formula & space group & theory & r2SCAN band gap without spin-orbit coupling [eV] \\
\hline
Rb2MoO3(SeO3) & P-4 & ML-r²SCAN & 3.64 \\